# Machine-learning estimates for possibly hypothetical materials (not calculations)

Task: estimate the ML-r²SCAN result for intermetallic In$_2$Ga$_7$Sn (Cmmm).
Answer: predicted band gap 0.00 eV

Task: estimate the ML-r²SCAN result for the BP (001)/ScNi$_2$Ga interface.
Answer: areal energy density of the interface 0.57 J/m²

Q: What does ML-HSE06 give for the lithium calcium copper telluride Li$_3$CaCuTe$_3$ (P2$_1$/m)?
A: The predicted band gap is 2.27 eV.

Q: What does ML-r2SCAN+rVV10 give for Cu$_3$Au (111)/La$_2$SiO$_5$ ($\bar{1}$01) (X1 oxyorthosilicate structure) (remark: this method failed a lab check)?
A: The work of interfacial separation per unit area is 0.89 J/m².

Q: What does ML-r2SCAN+rVV10 give for the (170) surface of intermetallic HfIrIn$_2$ (Cmcm)?
A: The γ$_{surf}$ is 1.38 J/m².

Q: What does ML-r2SCAN with HSE06's shift give for a-In$_{0.37}$Sb$_{0.63}$ (remark: a learned potential made the glass; this method failed a lab check)?
A: The predicted Tauc optical gap is 0.27 eV.

Task: estimate the ML-r2SCAN+rVV10 result for amorphous Ti68Ge20La12 oxide (remark: a learned potential made the glass).
Answer: formation energy -3.06 eV/atom

Task: estimate the ML model of a learned potential result for a-Sb$_{0.12}$Se$_{0.49}$S$_{0.39}$.
Answer: mass density 3.70 g cm⁻³

Task: estimate the ML model of a learned potential result for a-MgSiO$_x$N$_y$ (Mg:Si = 74:26, O:N = 75:25).
Answer: mass density 2.87 g cm⁻³

Task: estimate the ML-HSE06+D3 result for Au$_3$In(NO$_2$)$_4$(NO$_3$)$_{16}$ (P$\bar{1}$).
Answer: predicted band gap 3.45 eV

Q: What does ML-r2SCAN+rVV10 give for the (0001) surface of FeAl2S4 (P-3m1)?
A: The ionization energy is 4.30 eV.

Q: What does ML-r²SCAN give for TiV8Sb2O20 (Pm)?
A: The predicted band gap is 0.04 eV.